Surrogate-model predictions for materials that may not exist (not first-principles results)

Task: estimate the ML-DFT (r2SCAN) result for Ir₃Rh₃Cr₂ (P6̄m2).
Answer: predicted energy band gap 0.00 eV